At the ML-r2SCAN+rVV10 level, monoclinic Cs2PbTeSe (Cc, No. 9) shows a predicted band gap of 1.65 eV.